Approximate values from a learned model:

We ran ML-r²SCAN with HSE06 band edges on Ge-site Mo ($\mathrm{Mo_{Ge}}$) in Bi$_2$GeO$_5$ [Cmc2$_1$, orthorhombic] (in the growth environment that most promotes this defect) (remark: further charges may be stable) and found that its formation energy with Fermi level in mid gap is -0.1 eV.
We ran ML-r²SCAN+rVV10 with HSE06 band edges on the RhTe$_2$–1L WSi$_2$N$_4$ interface (remark: this method failed a lab check) and found that its electron barrier is 2.0 eV.
We ran ML-DFT (r2SCAN) on Rb$_2$Mo$_3$O$_9$(HfO$_3$) [P6$_3$, hexagonal] and found that its estimated band gap is 3.7 eV.
When an InAs/In$_{0.4375}$Ga$_{0.5625}$As$_{0.75}$Sb$_{0.25}$ heterostructure, (110) orientation, at the in-plane lattice constant of InP is calculated with ML-HSE06 + SOC (remark: this method failed a lab check), the hole barrier from the first layer into the second is -0.1 eV.
When a neutral N monovacancy ($\mathrm{V_{N}}$) in ScAl$_2$N$_3$ [Imm2, orthorhombic] (N-rich) is calculated with ML-DFT (r2SCAN), the formation energy is 4.6 eV.
When CuAsS$_2$ [Pnma, orthorhombic] is calculated with ML-DFT (r2SCAN), the shear modulus is 29 GPa.
We ran ML-DFT (r2SCAN) on Sc$_3$Pd$_2$Pt$_3$ [P$\bar{4}$, tetragonal] and found that its shear modulus is 45 GPa.
When the Ga$_2$AsP(110)–AuSn interface is calculated with ML-DFT (r2SCAN), the interface energy is 0.7 J/m².